Calculated results with some random noise added

At the approximate HSE06 level, Ga on the Al site next to Y replacing an Al atom in wurtzite AlN in P63mc shows a binding energy of the neutral pair of -0.29 eV.

According to approximate HSE06, the P_Ge-H_i complex in zinc-blende SiGe in F-43m (an ordered alloy) (remark: at or just beyond a band edge in HSE06) has a (+2/0) level measured from the valence band maximum of 0.15 eV.

At the approximate r2SCAN level, Sb(i) [0] in bulk 2H-WS2 (unpaired electrons: 1) (remark: r2SCAN's barrier changed by -0.34 eV from the smaller supercell to the larger, so it may not be converged in the cell's size) shows an energy barrier for diffusion (excluding formation) (within the (0 0 1) plane) of 0.37 eV.

At the approximate HSE06 level, the N_O substitutional defect immediately neighbouring substitutional Ca on the Y site in C-type Y2O3 shows a transition level above valence band (+3/+2) of 1.91 eV.

At the approximate HSE06 level, calcium at an aluminum site paired with a silicon atom occupying an aluminum site in α-Al2O3 (remark: some electrons of Ca_Al–Si_Al(-4) may be the host's own; the host may rearrange around Ca_Al–Si_Al(-4); some electrons of Si_Al(-3) may be the host's own) shows an energy lowering upon pairing, Ca_Al(-1) + Si_Al(-3) → Ca_Al–Si_Al(-4) of -0.26 eV.

According to approximate HSE06, the Te_Sb substitutional defect adjacent to a vacancy left by a missing Ga atom in zinc-blende GaSb has a fixed-charge binding energy for Te_Sb(+1) + v_Ga(-1) → Te_Sb–v_Ga(0) of 0.41 eV.

According to approximate HSE06, In on Si's site next to interstitial Cu in silicon (remark: at or just beyond a band edge in HSE06) has a E(+1/0) − E_VBM of 0 eV.

At the approximate HSE06 level, a nearest-neighbor pair of a V_O vacancy and lithium substituting for zinc in wurtzite ZnO (remark: a level of Li_Zn(0) may be missing; Li_Zn probably holds its hole too weakly here) shows a neutral-state association energy of 2.19 eV.

According to approximate HSE06, the nearest-neighbour pair of Si at a site normally held by Ga and O substituting for As in zinc-blende GaAs has an energy of the +2/0 transition above the valence band top of 0.56 eV.

At the approximate HSE06 level, Cd at a site normally held by Ga with the Fe-on-Ga substitution as its nearest neighbour in wurtzite GaN in P63mc shows a neutral complex dissociation energy of 0.09 eV.

At the approximate HSE06 level, the Zr_Hf-H_i complex in m-HfO2 shows a distance of the +1/-1 level below the conduction band of 1.22 eV.

According to approximate HSE06, the C_N-V_N pair in beta-Si3N4 has a binding energy (Fermi level at the conduction band's bottom) of -1.23 eV.